Sr5Ta4O15 (P-3m1) / ML-hybrid DFT (HSE06) / optical permittivity ε_opt: 4.02
amorphous SiO2/HfO2 with a mixed-oxide dipole layer (50% Ba, 50% Zr) / ML-DFT (r2SCAN) (remark: a learned potential made the glass; this method failed a lab check; the HfO2 is largely crystalline) / ΔV_th: -0.860 V
amorphous Al55Nd45 oxide / ML-r2SCAN+rVV10 (remark: a learned potential made the glass) / density ρ: 5.01 g cm⁻³
Tl3Rh on amorphous ZrO2 with 7 O/nm² between them / ML-DFT (r2SCAN) (remark: a learned potential made the glass; this method failed a lab check) / effective workfunction Φ_eff: 5.04 eV
Sr3MoO6 (No. 36) / ML-DFT (r2SCAN) (remark: without LO-TO splitting) / highest Γ-point phonon frequency: 859 cm⁻¹
film of MgO (100) (Fm-3m) on PbSe (100) (Fm-3m), fit 2 / ML-r2SCAN+rVV10 with HSE06 band edges / valence band offset of the film with respect to the substrate: -1.95 eV
Pm-3m TiRe(110) on P63/mmc WS2(0001) / ML-r2SCAN+rVV10 with HSE06 band edges (remark: this method failed a lab check) / Schottky barrier Φ_n: 0.66 eV
Ca12Mg3Al2Zn9Sn (No. 71) / ML-DFT (r2SCAN) / estimated band gap: 0.00 eV
BaPt(AsO4)2 (No. 12) / ML-hybrid DFT (HSE06) / optical permittivity ε_opt: 3.53
single-layer SnSe/Td-WTe2 / ML-r2SCAN+rVV10 / unrelaxed work of separation W_sep: 0.35 J/m2
YAlN2 (P4/nmm), Y migration by the vacancy mechanism, charge: 3, path: the easiest / ML-HSE06 on a learned potential's paths / activation energy for migration: 2.23 eV
BNp(PO4)2 (No. 15) / ML-r2SCAN and HSE06 / static dielectric constant ε_0: 8.8
Zr3Ti2ScN6 (No. 8) / ML-DFT (r2SCAN) / G-modulus: 168 GPa
amorphous S-As-Si (43 at.% As and 11 at.% Si, balance S) / an ML model of a learned potential / density ρ: 2.89 g cm⁻³
single-layer MoSSe (Se side down)/HfTe2 / ML-r2SCAN+rVV10 / unrelaxed work of separation W_sep: 0.26 J/m2
CaP4 (No. 14) / ML-HSE06 with spin-orbit coupling where it matters, over all directions / electron effective mass m*: 0.58 m0